Crystal; Symmetry; Functional; Remark; Result
In0.125Al0.875As0.6875P0.3125–In0.3125Al0.375Ga0.3125As heterointerface (substrate: AlAs(001)); -; ML-HSE06 with spin–orbit coupling; this method failed a lab check; conduction band offset ΔEc (positive if lower in In0.125Al0.875As0.6875P0.3125) -0.03 eV
Si0.74Al0.15Ta0.11Ox glass; -; an ML model of a learned potential; -; density (d) 2.77 g/cc
Sr-Ti compound SrTi2; Fd-3m, no. 227; ML-DFT-r2SCAN; -; electrical resistivity at 300 K 108 uOhm cm
Be3Ge3O12SZn4; P-43n, no. 218; ML-DFT-r2SCAN; -; predicted band gap 3.88 eV